Values estimated by a neural network for materials that may not exist (not first-principles results)

compound & space group & method & result \\
\hline
PbTiO$_4$ & I4$_1$/a & ML-r²SCAN & r2SCAN-calculated ε$_{inf}$ 6.68 \\
Rb$_3$DyV$_2$O$_8$ & P$\bar{3}$m1 & ML-r²SCAN & ε$_∞$ 3.15 \\
Y2Bi4O9 & C2 & ML-r²SCAN & ε$_∞$ 5.37 \\
Ti$_9$ZnH$_{22}$C$_3$O$_6$ & P$\bar{1}$ & ML-r²SCAN & r2SCAN-calculated ε$_{inf}$ 6.30 \\
Fr$_2$Ba$_4$Sr$_2$Ca$_2$ZnSe$_{10}$ & P3$_1$21 & ML-HSE & ε$_∞$ 4.67 \\
FrSeO$_2$F & P2$_1$/m & ML-HSE & ε$_∞$ 2.55 \\
PoS2 & R-3m & ML-r²SCAN & r2SCAN-calculated ε$_{inf}$ 11.9 \\
K3NbTe4 & Pnma & ML-r²SCAN & r2SCAN-calculated ε$_{inf}$ 5.34 \\